# Surrogate-model predictions for known or invented materials (not simulated directly)

| formula | space group | case | theory | remark | result |
|---|---|---|---|---|---|
| SnCd7P16 | P2 | - | ML-r2SCAN | - | average lattice thermal conductivity κL at 300 K without isotope scattering (Boltzmann transport equation, r2SCAN) 4.3 W/(m K) |
| Na10B14O25Cl2 | F23 | - | ML-r2SCAN | without LO-TO splitting | highest-frequency Γ mode without LO–TO splitting 1401 cm⁻¹ |
| 39.1In2O3-33.3GeO2-21.7SnO2-5.8Ga2O3 glass (mol%) | - | - | ML-r2SCAN+rVV10 | a learned potential made the glass | ρ 6.19 g/cm³ |
| Ag3Mg6LaCa2Se11 | P63 | - | ML-r2SCAN | without LO-TO splitting | highest-frequency Γ mode without LO–TO splitting 305 cm⁻¹ |
| LaBi(100)/hexagonal GaN(10-10) Schottky contact | - | - | ML-r2SCAN+rVV10 with HSE06 band edges | this method failed a lab check | electron Schottky barrier 1.04 eV |
| Sb21Ge14Te65 glass | - | - | ML-r2SCAN+D3 | a learned potential made the glass | formation energy per atom (ΔEf) 0.02 eV atom⁻¹ |
| NaCaHfTi2VO10 | P4/nmm | Ca on V's site | ML-r2SCAN with HSE06 band edges | further charges may be stable | (+1/0) charge transition level above the VBM 0.93 eV |
| Mo(Al) alloy at 700 K | - | - | ML-r2SCAN | - | segregation free energy at grain boundaries (ΔF_seg) -0.23 eV |
| Ni15Co8B6 | Fm-3m | (111) slab | ML-r2SCAN | - | work function φ 4.76 eV |
| Co3VNb2 | P63/mmc | (10-10) slab | an ML model of the study of adsorption in HSE06 (starting from r2SCAN's structures) | - | HSE06-calculated hydrogen adsorption energy ΔE_H -1.08 eV |
| Ni4Co4O19 | P1 | - | ML-r2SCAN+U | - | hole effective mass 11.0 m_0 |
| non-crystalline Ni85P15 | - | - | ML-r2SCAN | a learned potential made the glass | ρ 8.43 g/cm³ |
| C16H18OS | P-1 | C vacancy hopping, ion charge: -1, path: the easiest | ML-r2SCAN+rVV10 on a learned potential's paths | - | migration barrier 0.99 eV |
| Ru6Ta5Sb | Immm | - | ML-r2SCAN | - | ρ(300 K) 109 μΩ·cm |
| PuScNi2O8 | Cmmm | - | ML-r2SCAN+U | - | Drude plasma energy ħΩ_p 1.22 eV |
| AlCa3Fr6Sb4N | Pnma | - | ML-r2SCAN+rVV10 | - | shear elastic modulus 10.6 GPa |
| VCuRb2O4 | Pmn21 | - | ML-HSE06 | - | ΔHf -1.90 eV atom⁻¹ |
| NiCu4AsO6 | C2 | - | ML-HSE06 | - | predicted energy band gap 1.08 eV |
| TaRh3 on AlGaSb2(001) | - | - | ML-r2SCAN with HSE06 band edges | this method failed a lab check | electron Schottky barrier 0.59 eV |
| In0.75Al0.0625Ga0.1875As0.6875P0.3125/InAs1−xPx (x = 0.5) heterojunction, pseudomorphic on GaSb(001) | - | - | ML-HSE06+SOC | this method failed a lab check | valence band offset Ev(In0.75Al0.0625Ga0.1875As0.6875P0.3125) − Ev(InAs0.5P0.5) 0.11 eV |
| K2Te(111) deposited on SrZnO2(100) | - | - | ML-r2SCAN+rVV10 | this method failed a lab check | W_sep 0.74 J/m² |
| In4CdAs4S | R3m | Sb on the S site (SbS), Δμ at the growth limit of lowest defect ΔHf | ML-r2SCAN+rVV10 with HSE06 band edges | further charges may be stable | formation energy (EF = Eg/2) 0.79 eV |
| Ge(100)/In4Sn3O12(01-1) heterojunction | - | - | ML-r2SCAN+rVV10 with HSE06 band edges | - | valence band offset Ev(Ge) − Ev(In4Sn3O12) 3.27 eV |
| PtGe | Pnma | (001) slab | ML-r2SCAN+rVV10 | - | work function φ 4.77 eV |